Estimates, from a fitted model

Columns: ML-estimated band-gap energy [eV]; ML-estimated bulk modulus [GPa]; ML-estimated enthalpy of formation [eV atom⁻¹]
Y$_{0.96}$La$_{0.04}$VO$_{4}$ = 3.72, 130, -3.20
GeSe$_{0.05}$S$_{0.95}$ = 1.58, 36.1, -0.35
Ag$_{0.9}$Cr$_{0.1}$BiO$_{3}$ = 1.18, 78, -0.82
Ba$_{2}$Al$_{0.96}$Fe$_{0.04}$TaO$_{6}$ = 3.59, 171, -3.38
Na$_{2}$ZnSnS$_{4}$ = 2.59, 30.1, -0.99
Rb₂TlPSe₀.₀₈S₃.₉₂ = 2.73, 17.5, -0.93
Cs$_{2}$Ce$_{2}$Fe$_{2}$Ag$_{2}$O$_{9}$ = 2.01, 71, -2.17
In$_{4}$(Ti$_{2}$S$_{6}$)$_{3}$ = 0.84, 45.4, -1.16